# Surrogate-model predictions for real and hypothetical materials

When monoclinic LiBH3 [No. 12] is calculated with ML-r²SCAN with spin–orbit coupling, the valence spin splitting coefficient α is 0.000 eV Å.
When Na3Y4GaW3O18 [C2/m] is calculated with ML-r²SCAN with spin–orbit coupling, the valence spin splitting coefficient α is 0.000 eV Å.
When tetragonal Sr2TeSe [No. 129] is calculated with ML-r²SCAN with spin–orbit coupling, the valence spin splitting coefficient α is 0.000 eV Å.
We ran ML-r²SCAN with spin–orbit coupling on triclinic Si13H14FIPu2 [No. 2] and found that its valence spin splitting coefficient α is 0.000 eV Å.
We ran ML-r²SCAN with spin–orbit coupling on Li4Ca3Sn2N6 [C2/m] and found that its valence spin splitting coefficient α is 0.000 eV Å.
We ran ML-r²SCAN with spin–orbit coupling on trigonal Sr3Be2TiSi2As6O20 [No. 165] and found that its valence spin splitting coefficient α is 0.000 eV Å.
When monoclinic DyTl2H6I2Cl [No. 14] is calculated with ML-r²SCAN with spin–orbit coupling, the valence spin splitting coefficient α is 0.000 eV Å.
When monoclinic K2PbTiS4 [No. 10] is calculated with ML-r²SCAN with spin–orbit coupling, the valence spin splitting coefficient α is 0.000 eV Å.
When triclinic La4Ta3SbO16 [No. 2] is calculated with ML-r²SCAN with spin–orbit coupling, the valence spin splitting coefficient α is 0.000 eV Å.
We ran ML-r²SCAN with spin–orbit coupling on rhombohedral CsRbAl2Br8 [No. 148] and found that its valence spin splitting coefficient α is 0.000 eV Å.
When YSF [P4/nmm] is calculated with ML-r²SCAN with spin–orbit coupling, the valence spin splitting coefficient α is 0.000 eV Å.
When cubic Rb2MgS3 [No. 221] is calculated with ML-r²SCAN with spin–orbit coupling, the valence spin splitting coefficient α is 0.000 eV Å.
We ran ML-r²SCAN with spin–orbit coupling on monoclinic LiP4N7 [No. 15] and found that its valence spin splitting coefficient α is 0.000 eV Å.
We ran ML-r²SCAN with spin–orbit coupling on C26H30Co2N16O6 [P-1] and found that its valence spin splitting coefficient α is 0.000 eV Å.
When cubic Cs2PoI6 [No. 225] is calculated with ML-r²SCAN with spin–orbit coupling, the valence spin splitting coefficient α is 0.000 eV Å.
We ran ML-r²SCAN with spin–orbit coupling on trigonal CsTlCeBr6 [No. 163] and found that its valence spin splitting coefficient α is 0.000 eV Å.
We ran ML-r²SCAN with spin–orbit coupling on K4Na2Te3H12Se12S6 [P21/c] and found that its valence spin splitting coefficient α is 0.000 eV Å.
When monoclinic Cs4H2BrI [No. 10] is calculated with ML-r²SCAN with spin–orbit coupling, the valence spin splitting coefficient α is 0.000 eV Å.
When orthorhombic Sr2Sc2Ag2TeSe4S [No. 63] is calculated with ML-r²SCAN with spin–orbit coupling, the valence spin splitting coefficient α is 0.000 eV Å.
We ran ML-r²SCAN with spin–orbit coupling on tetragonal zinc phosphide [No. 137] and found that its valence spin splitting coefficient α is 0.000 eV Å.
When monoclinic TlGeI2F [No. 8] is calculated with ML-r²SCAN with spin–orbit coupling, the valence spin splitting coefficient α is 0.348 eV Å.
We ran ML-r²SCAN with spin–orbit coupling on orthorhombic RbNaSe5 [No. 21] and found that its valence spin splitting coefficient α is 0.104 eV Å.
We ran ML-r²SCAN with spin–orbit coupling on TaTe2Cl6 [P-1] and found that its valence spin splitting coefficient α is 0.000 eV Å.
When RbLiCeO3 [Cmcm] is calculated with ML-r²SCAN with spin–orbit coupling, the valence spin splitting coefficient α is 0.000 eV Å.